Estimates for ideal, clean interfaces

## Na2PtO2 (010) (Immm)/SiC2N4 (100) (Pn-3m) stack
surrogate r²SCAN+rVV10 results
ideal work of separation: 0.8 J/m^2

## RuB2 (110) (Pmmn)/ZrRh3 (110) (Pm-3m) stack
surrogate r²SCAN+rVV10 results
ideal work of separation: 4.8 J/m^2

## LaNi2 (100) (Fd-3m)/VTc (111) (Pm-3m) stack
surrogate r²SCAN+rVV10 results
ideal work of separation: 3.7 J/m^2

## Pm-3n V3Sb(100) on P6/mmm YCo5(10-10)
surrogate r²SCAN+rVV10 results
ideal work of separation: 4.5 J/m^2

## F-43m ScAuSn(100) on I4/mmm Na2HgO2(001)
surrogate r²SCAN+rVV10 results
ideal work of separation: 1.5 J/m^2

## Li2CeP2 (0001) (P-3m1)/KInTe2 (100) (I4/mcm) stack
surrogate r²SCAN+rVV10 results
ideal work of separation: 0.3 J/m^2

## Fm-3m Pd(100) on P42/mnm GeO2(101)
surrogate r²SCAN+rVV10 results
remark: this method failed a lab check: work of separation
ideal work of separation: 1.6 J/m^2

## HoHg (110) (Pm-3m)/In (101) (I4/mmm) stack
surrogate r²SCAN+rVV10 results
ideal work of separation: 1.7 J/m^2

## Nb2C (100) (Pnma)/MgBe2N2 (0001) (P-3m1) stack
surrogate r²SCAN+rVV10 results
remark: this method failed a lab check: work of separation
ideal work of separation: 1.8 J/m^2

## Fm-3m Ir2P(111) on P-3m1 Ge2Sb2Te5(0001)
surrogate r²SCAN+rVV10 results
remark: this method failed a lab check: work of separation
ideal work of separation: 1.2 J/m^2

## NbO (110) (Pm-3m)/NiO (100) (Fm-3m) stack
surrogate r²SCAN+rVV10 results
remark: this method failed a lab check: work of separation
ideal work of separation: 1.3 J/m^2

## Hf3Si2 (110) (P4/mbm)/BaBr2 (100) (Pnma) stack
surrogate r²SCAN+rVV10 results
remark: this method failed a lab check: work of separation
ideal work of separation: 1.2 J/m^2

## Rb2O (111) (Fm-3m)/Ta2O5 (100) (C2/c) stack
surrogate r²SCAN+rVV10 results
ideal work of separation: 0.5 J/m^2

## Hf3Si2 (100) (P4/mbm)/PaAs (100) (Fm-3m) stack
surrogate r²SCAN+rVV10 results
ideal work of separation: 2.3 J/m^2

## HfRu (110) (Pm-3m)/WSi2 (110) (I4/mmm) stack
surrogate r²SCAN+rVV10 results
ideal work of separation: 4.4 J/m^2

## F-43m CdTe(111)B on Pnma BaCl2(001)
surrogate r²SCAN+rVV10 results
ideal work of separation: 0.5 J/m^2

## Hf-terminated HfB2 (0001)/Ir (111) interface
surrogate r²SCAN+rVV10 results
remark: this method has passed no lab check, and failed one on pairs that react
ideal work of separation: 6.2 J/m^2

## Fm-3m Pt(100) on Fd-3m SrPd2(100)
surrogate r²SCAN+rVV10 results
ideal work of separation: 3.6 J/m^2

## I4/mmm Gd2BiO2(001) on Cmcm La3TaO7(001)
surrogate r²SCAN+rVV10 results
remark: this method failed a lab check: work of separation
ideal work of separation: 2 J/m^2

## TaN (100) (Fm-3m)/TmOI (001) (P4/nmm) stack
surrogate r²SCAN+rVV10 results
remark: this method failed a lab check: work of separation
ideal work of separation: 0.6 J/m^2

## Hf2N2S (01-11) (P-3m1)/CaCl2 (100) (Pnnm) stack
surrogate r²SCAN+rVV10 results
ideal work of separation: 0.5 J/m^2

## Ga2Se3 (010) (Cc)/CuGaSe2 (110) (I-42d) stack
surrogate r²SCAN+rVV10 results
ideal work of separation: 1.1 J/m^2

## TiAl (101) (P4/mmm)/LaAlO3 (11-20) (R-3c) stack
surrogate r²SCAN+rVV10 results
remark: this method failed a lab check: work of separation
ideal work of separation: 1.8 J/m^2

## Pnma NaMgF3(101) on Fm-3m CaO(100)
surrogate r²SCAN+rVV10 results
ideal work of separation: 0.8 J/m^2